Neural-network predictions (not simulated directly)

When a (100)-oriented surface of orthorhombic Cd$_{2}$GaO$_{2}$(BO$_{3}$) in Imma is calculated with ML-r²SCAN, the E$_{vac}$ − E$_{VBM}$ is 6.14 eV. When trigonal BaMnTeO$_{6}$ in P312 is calculated with ML-r2SCAN+U and HSE06, the low-frequency dielectric constant is 10.8. We ran an ML model of a dielectric-dependent hybrid + SOC on LaAl0.75Sc0.25O3/NaTa0.5Sb0.5O3 on AgTaO3(001) (remark: this method failed a lab check) and found that its valence band offset of LaAl$_{0.75}$Sc$_{0.25}$O$_{3}$ with respect to NaTa$_{0.5}$Sb$_{0.5}$O$_{3}$ is 0.50 eV. When tetragonal RaSr$_{2}$MnO$_{5}$ in I4/mcm is calculated with ML-r2SCAN+U (remark: without LO-TO splitting), the ω$_{max}$(Γ) is 738 cm⁻¹. When AgHgVO4 in C2/c is calculated with ML-r²SCAN, the hole effective mass m$_{p}$* is 2.78 m0. We ran ML-GGA-PBEsol on monoclinic TiMnSi$_{4}$ in P2 and found that its ΔH$_{f}$ is -0.53 eV/atom. We ran ML-r2SCAN+rVV10 on the TaN-terminated Ta$_{2}$N(10$\bar{1}$1)/Mg(0001) interface (remark: this method failed a lab check) and found that its ideal work of separation is 1.93 J/m^2. When tetragonal ScTc$_{4}$O$_{10}$ in I4/m is calculated with ML-r²SCAN, the modulus of rigidity (G) is 86 GPa. We ran ML-HSE on orthorhombic La$_{3}$AlO$_{6}$ in Cmc2$_{1}$ and found that its predicted E$_{g}$ is 5.86 eV. When Ti5RhGa2 in I4/mmm is calculated with ML-r²SCAN, the ω$_{p}$ is 2.56 eV. We ran an ML model of a dielectric-dependent hybrid + SOC on the CaHfO$_{3}$–AgTaO$_{3}$ heterointerface, strained to CaSnO$_{3}$ (001) (remark: this method failed a lab check) and found that its valence band offset of CaHfO$_{3}$ with respect to AgTaO$_{3}$ is -1.01 eV. We ran ML-r2SCAN+U on the (10-10) surface of BaFe4O7 in P63/m (from the bulk band edges) and found that its E$_{vac}$ − E$_{VBM}$ is 5.47 eV. When amorphous Te43Al33Y24 oxide is calculated with an ML model of a learned potential, the density ρ is 4.40 g/cc. We ran ML-r2SCAN+rVV10 with HSE06 band edges on the CeO$_{2}$(111)/Al$_{3}$Sc(111) interface and found that its Schottky barrier to the conduction band is 0.70 eV. When amorphous Si$_{34.9}$B$_{1.8}$O$_{44.9}$N$_{18.4}$ is calculated with ML-r2SCAN with HSE06's shift (remark: a learned potential made the glass; this method failed a lab check), the predicted optical band gap (Tauc) is 5.48 eV. We ran ML-r2SCAN+rVV10 on C10H9FO3S in P-1 and found that its ΔH$_{f}$ is -0.31 eV/atom.